Within ML-r2SCAN, CaCuZnSi (space group R3m) is found to have a bulk modulus −V(∂P/∂V) of 63 GPa.
monoclinic Zn2CrAsO6 (space group P21/m) was studied in ML-r2SCAN+U, where its bulk modulus −V(∂P/∂V) equals 205 GPa.
orthorhombic MgPtGaPd3 (space group Cmcm) was studied in ML-r2SCAN, where its bulk modulus −V(∂P/∂V) equals 157 GPa.
cubic Sr6YSe8 (space group Fm-3m) was studied in ML-r2SCAN+rVV10, where its bulk modulus −V(∂P/∂V) equals 42 GPa.
Within ML-r2SCAN+rVV10, monoclinic Ag2HgSiSSe3 (space group Cm) is found to have a bulk modulus −V(∂P/∂V) of 48 GPa.
Within ML-r2SCAN, YZrCu4B4Mo2 (space group R-3m) is found to have a bulk modulus −V(∂P/∂V) of 187 GPa.
hexagonal TiNb3S6 (space group P6322) was studied in ML-r2SCAN, where its bulk modulus −V(∂P/∂V) equals 92 GPa.
La2SnSe (space group I41/amd) was studied in ML-r2SCAN+rVV10, where its bulk modulus −V(∂P/∂V) equals 59 GPa.